# Estimates from a network trained on simulations for materials that may not exist

Formula	Space group	Theory	G-modulus [GPa]
La$_{3}$CuO	#62	ML-r²SCAN	25.7
Tl$_{2}$TeO$_{3}$	#147	ML-r2SCAN+D4	9.9
Ni3BiN	P63/mmc	ML-r2SCAN+rVV10	42.7
ThRh$_{2}$Cd	#194	ML-r²SCAN	34.9